Properties predicted by machine learning for real and hypothetical materials (not first-principles results)

Q: What does ML-r²SCAN give for YTa₃Ga₄ (space group Pmma)?
A: The interband ε2 (5 eV) is 11.3.

Q: What does ML-r²SCAN give for La₅PdGa₄ (space group P4/mmm)?
A: The interband ε2 (5 eV) is 7.05.

Task: estimate the ML-r²SCAN result for La2NbAg (space group P2/c).
Answer: interband ε2 (5 eV) 5.33

Q: What does ML-r²SCAN give for Ag2Sc2Ga5 (space group P-1)?
A: The interband ε2 (5 eV) is 7.53.

Q: What does ML-r²SCAN give for La₂ZnGa₄Sb₂Rh (space group P3m1)?
A: The interband ε2 (5 eV) is 8.6.

Task: estimate the ML-r²SCAN result for Ba₂Zn₇Al (space group P-4m2).
Answer: interband ε2 (5 eV) 4.45

Q: What does ML-r²SCAN give for Zn₂Ga₈Sn (space group Cmmm)?
A: The interband ε2 (5 eV) is 2.31.

Task: estimate the ML-r²SCAN result for PrZrFe₄Ge₄ (space group P4/mmm).
Answer: interband ε2 (5 eV) 10.0

Task: estimate the ML-r²SCAN result for Y8GaBi2SbC2N2 (space group P-6m2).
Answer: interband ε2 (5 eV) 7.89

Q: What does ML-r²SCAN give for La₂Ti₃ZnGa₃Cu (space group Pmm2)?
A: The interband ε2 (5 eV) is 8.22.

Task: estimate the ML-r²SCAN result for Mg5Ga4In4 (space group R-3).
Answer: interband ε2 (5 eV) 1.60

Task: estimate the ML-r²SCAN result for La₂Co₃Cu₃Pt₈Au₈ (space group P1).
Answer: interband ε2 (5 eV) 6.72

Task: estimate the ML-r²SCAN result for CaMg₂In (space group Pnma).
Answer: interband ε2 (5 eV) 2.65

Task: estimate the ML-r²SCAN result for ZrPt₂Ga (space group C2).
Answer: interband ε2 (5 eV) 11.7

Task: estimate the ML-r²SCAN result for Ni₂SnIn₂ (space group P4/mbm).
Answer: interband ε2 (5 eV) 7.77

Q: What does ML-r²SCAN give for Sr₂BaPt₄Sn₃ (space group P-4m2)?
A: The interband ε2 (5 eV) is 5.87.